Formula; Theory; Result
film of LaOBr (001) (P4/nmm) on WO3 (001) (P4/nmm), lattice match 2; ML-r2SCAN+rVV10 with HSE06 band edges; conduction band offset ΔE_c (positive if lower in WO3) 4.20 eV
film of Lu2WO6 (100) (P2/c) on SeO2 (100) (P42/mbc); ML-r2SCAN+rVV10 with HSE06 band edges; conduction band offset ΔE_c (positive if lower in SeO2) 0.69 eV